Neural-network predictions for real and hypothetical materials.

ML-DFT-r2SCAN run on BaGa2O(LuO3)2(01-12) (R32, rhombohedral), from the bulk band edges finished: VBM depth below vacuum = 5.88 eV